Surrogate-model predictions

Within surrogate HSE06, the Sb_Zn-Zn_i complex in crystalline InGaZnO4, with Ga and Zn ordered in rows is found to have a binding energy for all-neutral constituents of 0.4 eV.
Within ML-estimated r2SCAN, Si migration by the interstitial mechanism in ZnO in P63mc (wurtzite, charge 0) is found to have an energy barrier for diffusion (excluding formation) of 0.98 eV.
Within surrogate r2SCAN, diffusing B interstitials [+1] in Ga2O3 in C2/m (β-phase) is found to have a kinetic barrier to long-range diffusion of 1.27 eV.
Within estimated HSE06, the B_W-Zn_W pair in 2H-WS2 is found to have a neutral binding energy of 0.8 eV.
P occupying one Al site and Y occupying one La site on neighbouring sites in rhombohedral LaAlO3 in R-3c was studied in ML-HSE06 (remark: shallow levels aren't counted), where its 0/-1 charge-state transition energy above the VBM equals 5.29 eV.
Within ML-HSE06, the Be_Ge-P_Ge complex in rutile GeO2 in P42/mnm is found to have a binding energy for Be_Ge(-2) + P_Ge(+1) → Be_Ge–P_Ge(-1) of 1.13 eV.
Within surrogate HSE06, Cu at an interstitial site and As occupying one Si site side by side in diamond cubic Si in Fd-3m is found to have a binding energy of the complex formed via As_Si(+1) + Cu_i(0) → As_Si–Cu_i(+1) of 0.04 eV.
The -1 state of P-site As with an adjacent P vacancy in GaP in F-43m (zinc-blende) was studied in ML-predicted r2SCAN, where its activation energy for migration equals 2.76 eV.